Estimates, from a fitted model

ML-estimated enthalpy of formation [eV/atom]:
La3Nb2Bi3O14 = -2.71
AgSe = -0.10
F$_4$MnPb = -2.63
LiDy3In10S20 = -1.12
CaSn2 = -0.51
CoO$_4$Sb = -1.46
Ca$_2$WO$_4$ (I4$_1$/a) = -2.85
B2Se3 = -0.23